Predictions of a model fitted to DFT for possibly hypothetical materials:

Calculations on hexagonal Al2TiB6 (space group P6/mmm, No. 191) with ML-r2SCAN yield a √⟨v_F²⟩ of 7.5 ×10⁵ m/s.
With ML-r2SCAN, we obtain for monoclinic Pt7Mg3 (space group C2/m, No. 12) a √⟨v_F²⟩ of 3.7 ×10⁵ m/s.
Calculations on monoclinic Sn11Al5Mg6Th3 (space group P21/m, No. 11) with ML-r2SCAN yield a √⟨v_F²⟩ of 5.0 ×10⁵ m/s.
Calculations on monoclinic PdPt4Te (space group C2/c, No. 15) with ML-r2SCAN yield a √⟨v_F²⟩ of 3.3 ×10⁵ m/s.
With ML-r2SCAN, we obtain for tetragonal AlRhSc (space group I4/mmm, No. 139) a √⟨v_F²⟩ of 4.4 ×10⁵ m/s.
Calculations on monoclinic SnGa3Zn (space group P21/m, No. 11) with ML-r2SCAN yield a √⟨v_F²⟩ of 10 ×10⁵ m/s.
Calculations on tetragonal Co2Y2CBi2 (space group I4/mmm, No. 139) with ML-r2SCAN+rVV10 yield a √⟨v_F²⟩ of 3.7 ×10⁵ m/s.
Calculations on Ba2Pd6InSb (space group R-3m) with ML-r2SCAN yield a √⟨v_F²⟩ of 2.6 ×10⁵ m/s.
With ML-r2SCAN, we obtain for trigonal Co4MoTa (space group P-3m1, No. 164) a √⟨v_F²⟩ of 1.8 ×10⁵ m/s.
Calculations on La2ScCu4Al3 (space group P-4m2) with ML-r2SCAN yield a √⟨v_F²⟩ of 3.4 ×10⁵ m/s.
With ML-r2SCAN, we obtain for Ba9Mn2Al3 (space group P-3m1) a √⟨v_F²⟩ of 2.1 ×10⁵ m/s.
Calculations on orthorhombic Ag10InZn6Ca2 (space group Cccm, No. 66) with ML-r2SCAN yield a √⟨v_F²⟩ of 7.8 ×10⁵ m/s.
Calculations on tetragonal Pt2Zn2Y (space group I4/mmm, No. 139) with ML-r2SCAN yield a √⟨v_F²⟩ of 7.6 ×10⁵ m/s.
With ML-r2SCAN, we obtain for tetragonal Ga7In56CaBa16 (space group P-4m2, No. 115) a √⟨v_F²⟩ of 5.5 ×10⁵ m/s.
Calculations on orthorhombic AlCoMg (space group Imma, No. 74) with ML-r2SCAN yield a √⟨v_F²⟩ of 5.2 ×10⁵ m/s.
Calculations on rhombohedral Sn2Ni4MgSr (space group R-3m, No. 166) with ML-r2SCAN yield a √⟨v_F²⟩ of 5.3 ×10⁵ m/s.
Calculations on orthorhombic Cu2InAl3Hf (space group Cmmm, No. 65) with ML-r2SCAN yield a √⟨v_F²⟩ of 7.0 ×10⁵ m/s.
Calculations on orthorhombic CuNi2P (space group Pnma, No. 62) with ML-r2SCAN yield a √⟨v_F²⟩ of 3.7 ×10⁵ m/s.
Calculations on CaLaZnAl7 (space group P4mm) with ML-r2SCAN yield a √⟨v_F²⟩ of 5.8 ×10⁵ m/s.
With ML-r2SCAN, we obtain for cubic CoTe13Mo13 (space group Fm-3m, No. 225) a √⟨v_F²⟩ of 1.7 ×10⁵ m/s.
Calculations on tetragonal Al3CuPt4Y2 (space group P-4m2, No. 115) with ML-r2SCAN yield a √⟨v_F²⟩ of 5.3 ×10⁵ m/s.
With ML-r2SCAN, we obtain for monoclinic GaZnAu2Y (space group Pm, No. 6) a √⟨v_F²⟩ of 6.9 ×10⁵ m/s.
Calculations on monoclinic Si5In6 (space group C2/m, No. 12) with ML-r2SCAN yield a √⟨v_F²⟩ of 6.5 ×10⁵ m/s.
Calculations on orthorhombic Al13Ga3Si5W9 (space group Amm2, No. 38) with ML-r2SCAN yield a √⟨v_F²⟩ of 3.7 ×10⁵ m/s.